Within ML-r2SCAN+rVV10, a single B ↔ Cu site swap in CuBe₂BS₄ (space group No. 31) (charge: 0) is found to have a ΔE for site exchange of a nearby atom pair of 2.41 eV.
A single Ba ↔ Rh site swap in Ba₂Rh₂Sn (space group No. 71) (charge: 0) was studied in ML-r²SCAN, where its ΔE for site exchange of a nearby atom pair equals 3.02 eV.
Hf and Bi on each other's sites in Bi2Hf2S7 (space group P4122) (charge: 0) was studied in ML-r²SCAN, where its ΔE for site exchange of a nearby atom pair equals 0.65 eV.
A single Li ↔ Mn site swap in LiMn₂ (space group No. 139) (charge: 0) was studied in ML-r²SCAN, where its ΔE for site exchange of a nearby atom pair equals 0.14 eV.
Within ML-r²SCAN, a single Ni ↔ In site swap in LaBe₆InNi₃ (space group No. 65) (charge: 0) is found to have a ΔE for site exchange of a nearby atom pair of 1.17 eV.
Within ML-r²SCAN, a single Ag ↔ Au site swap in Au₃Ag (space group No. 223) (charge: 0) is found to have a ΔE for site exchange of a nearby atom pair of 0.07 eV.
Within ML-r²SCAN, a single V ↔ Sn site swap in SnV₄O₁₂ (space group No. 5) (charge: 0) is found to have a ΔE for site exchange of a nearby atom pair of 1.58 eV.
A single Ca ↔ P site swap in calcium metaphosphate (space group No. 62) (charge: 0) was studied in ML-r²SCAN, where its ΔE for site exchange of a nearby atom pair equals 5.67 eV.